# Estimates from a network trained on simulations (not simulated directly)

Ru(0001) bonded to Pt2Si(112) | ML-r²SCAN+rVV10 (remark: this method failed a lab check) | interfacial work of separation 4.0 J m-2